Estimated by a model fitted to DFT

[estimated HSE06] diamond (C), interstitial Na as a nearest neighbour of the As-on-C substitution: binding energy (positive if they attract) (As_C(0) + Na_i(+1) + e⁻ → As_C–Na_i(0)) = 1.62 eV
[estimated r2SCAN] monoclinic ZrO2, Al(i) in charge state +3: energy barrier for diffusion (excluding formation) = 2.21 eV
[ML-predicted HSE06] tungstenite (WS2) (space group P63/mmc), complex of the S monovacancy and the Hf_W substitutional defect at nearest-neighbour separation: binding energy (positive if they attract) (Hf_W(0) + v_S(0) → Hf_W–v_S(0)) = 0.35 eV
[ML-predicted HSE06] polar orthorhombic HfO2, C on O's site next to interstitial F: charge-conserving binding energy for C_O(+5) + F_i(-1) → C_O–F_i(+4) = 2.55 eV
[surrogate HSE06] β-Ga2O3, nearest-neighbour pair of one Zr atom in place of a host Ga atom and one Cu atom in an interstitial position: pair binding energy for a Fermi level at the host's own trapped hole's level = -0.74 eV
[ML-r2SCAN] orthorhombic YF3, Pd_int, q = +2: migration energy = 1.91 eV
[ML-estimated HSE06] hexagonal GaN, nearest-neighbour configuration of the Li-on-Ga substitution and the Ti_Ga substitutional defect: binding energy for all-neutral constituents = 3.07 eV
[estimated HSE06] wurtzite BeO, nearest-neighbour pair of one Fe atom in place of a host Be atom and a vacancy left by a missing Be atom (remark: shallow levels aren't counted): ε(+1/0) − E_V = 1.17 eV